Estimates from a network trained on simulations for possibly hypothetical materials

[ML-r2SCAN+rVV10] orthorhombic TiGe2 (111)/cubic Li2Te (111) stack (remark: this method failed a lab check): work of separation = 0.40 J/m²
[ML-r2SCAN+rVV10] rhombohedral BaGeF6 (01-12)/tetragonal Sr3SiO5 (100) stack, coincidence cell 2 (remark: this method failed a lab check): work of separation = 0.80 J/m²
[ML-r2SCAN+rVV10] cubic YSe (100)/cubic K2S (111) stack (remark: this method failed a lab check): work of separation = 0.26 J/m²
[ML-r2SCAN+rVV10] cubic GeTe (111)/tetragonal SnO2 (110) stack (remark: this method failed a lab check): work of separation = 0.91 J/m²
[ML-r2SCAN+rVV10] rhombohedral PtCoO2 (11-20)/trigonal CaMg2Bi2 (10-11) stack (remark: this method failed a lab check): work of separation = 1.79 J/m²
[ML-r2SCAN+rVV10] TaN (10-10) (P-6m2)/AgBS2 (110) (I-42d) stack (remark: this method failed a lab check): work of separation = 0.60 J/m²
[ML-r2SCAN+rVV10] monoclinic ZnWO4 (010)/monoclinic MgWO4 (010) stack, coincidence cell 2 (remark: this method failed a lab check): work of separation = 1.22 J/m²
[ML-r2SCAN+rVV10] cubic LiZnN (110)/cubic CdS (110) stack (remark: this method failed a lab check): work of separation = 0.95 J/m²
[ML-r2SCAN+rVV10] cubic Al (111)/orthorhombic AgCd2GaS4 (100) stack (remark: this method failed a lab check): work of separation = 0.82 J/m²
[ML-r2SCAN+rVV10] tetragonal Ni3P (101)/tetragonal CuMnAs (100) stack (remark: this method failed a lab check): work of separation = 2.72 J/m²
[ML-r2SCAN+rVV10] hexagonal VB2 (10-11)/tetragonal SrAu2O4 (110) stack (remark: this method failed a lab check): work of separation = 3.38 J/m²
[ML-r2SCAN+rVV10] Fd-3m MgCu2(100) on C2/m NbSb2(20-1), fit 4 (remark: this method failed a lab check): work of separation = 2.07 J/m²
[ML-r2SCAN+rVV10] cubic CsAu (110)/rhombohedral Ba3V2O8 (01-15) stack (remark: this method failed a lab check): work of separation = 0.60 J/m²
[ML-r2SCAN+rVV10] tetragonal CuInSe2 (110)/cubic GaP (110) stack (remark: this method failed a lab check): work of separation = 1.41 J/m²
[ML-r2SCAN+rVV10] tetragonal InGaSb2 (001) [zincblende (100)]/rhombohedral YOF (0001) stack, coincidence cell 3 (remark: this method failed a lab check): work of separation = 0.30 J/m²
[ML-r2SCAN+rVV10] cubic Na (110)/cubic InP (110) stack (remark: this method failed a lab check): work of separation = 0.97 J/m²
[ML-r2SCAN+rVV10] Fm-3m LaTe(100) on Fddd TiSi2(001) (remark: this method failed a lab check): work of separation = 1.55 J/m²
[ML-r2SCAN+rVV10] cubic Al (100)/trigonal BaMg2Sb2 (10-11) stack (remark: this method failed a lab check): work of separation = 0.73 J/m²
[ML-r2SCAN+rVV10] trigonal PdTe2 (0001)/orthorhombic AlGaN2 (010) [wurtzite (10-10)] stack (remark: this method failed a lab check): work of separation = 0.82 J/m²
[ML-r2SCAN+rVV10] F-43m HgTe(110) on I41/amd ZrSiO4(110) (remark: this method failed a lab check): work of separation = 0.29 J/m²
[ML-r2SCAN+rVV10] orthorhombic Cu3Ge (001)/tetragonal Gd2BiO2 (001) stack (remark: this method failed a lab check): work of separation = 2.46 J/m²
[ML-r2SCAN+rVV10] tetragonal Pt2Si (101)/rhombohedral Bi2Se3 (0001) stack (remark: this method failed a lab check): work of separation = 0.73 J/m²
[ML-r2SCAN+rVV10] Fm-3m NdTe(100) on Cmc21 Ge2ON2(100) (remark: this method failed a lab check): work of separation = 2.71 J/m²
[ML-r2SCAN+rVV10] cubic ErSb (100)/cubic K (110) stack (remark: this method failed a lab check): work of separation = 0.61 J/m²
[ML-r2SCAN+rVV10] Fd-3m ScNi2(110) on P42/m PdS(110) (remark: this method failed a lab check): work of separation = 3.25 J/m²
[ML-r2SCAN+rVV10] cubic TaN (100)/orthorhombic LaAsTe (101) stack (remark: this method failed a lab check): work of separation = 1.07 J/m²
[ML-r2SCAN+rVV10] rhombohedral Cs2O (0001)/tetragonal Cu2HgSiTe4 (001) stack (remark: this method failed a lab check): work of separation = 0.39 J/m²
[ML-r2SCAN+rVV10] P-1 HfZrO4(001) [baddeleyite (001)] on Pna21 MgSiN2(010) (remark: this method failed a lab check): work of separation = 3.40 J/m²
[ML-r2SCAN+rVV10] cubic Na (100)/trigonal HfS2 (0001) stack (remark: this method failed a lab check): work of separation = 0.97 J/m²
[ML-r2SCAN+rVV10] cubic Ir (100)/monoclinic Ga2S3 (010) stack (remark: this method failed a lab check): work of separation = 2.46 J/m²
[ML-r2SCAN+rVV10] rhombohedral BaTiF6 (01-12)/tetragonal AgAlS2 (101) stack (remark: this method failed a lab check): work of separation = 0.62 J/m²
[ML-r2SCAN+rVV10] monoclinic YNbO4 (010)/orthorhombic Si2N2O (100) stack (remark: this method failed a lab check): work of separation = 2.64 J/m²